Q: What does ML-r2SCAN+rVV10 with HSE06 band edges give for cubic ZnGa2O4 (111) covered by cubic SrSe (100)?
A: The valence offset (film less substrate) is 1.94 eV.

Q: What does ML-r2SCAN+rVV10 with HSE06 band edges give for orthorhombic Sb2Se3 (101) covered by orthorhombic FeSe2 (010)?
A: The valence offset (film less substrate) is 0.38 eV.

Q: What does ML-r2SCAN+rVV10 with HSE06 band edges give for tetragonal Bi2O2Se (101) covered by monoclinic SrBi2O4 (100)?
A: The valence offset (film less substrate) is -1.05 eV.

Task: estimate the ML-r2SCAN+rVV10 with HSE06 band edges result for I23 Bi12SiO20(100) on I-42d ZnSnAs2(100).
Answer: valence offset (film less substrate) -2.30 eV

Q: What does ML-r2SCAN+rVV10 with HSE06 band edges give for mullite-type Bi2Al4O9 (010) covered by hexagonal Si3N4 (0001)?
A: The valence offset (film less substrate) is 1.48 eV.

Task: estimate the ML-r2SCAN+rVV10 with HSE06 band edges result for rhombohedral NiBr2 (0001) covered by half-Heusler VFeSb (110).
Answer: valence offset (film less substrate) 1.71 eV

Q: What does ML-r2SCAN+rVV10 with HSE06 band edges give for trigonal TiS2 (0001) covered by orthorhombic BaH2 (011)?
A: The valence offset (film less substrate) is -0.44 eV.

Q: What does ML-r2SCAN+rVV10 with HSE06 band edges give for P-3m1 MgCl2(0001) on Fm-3m Li2O(111), fit 2?
A: The valence offset (film less substrate) is -4.14 eV.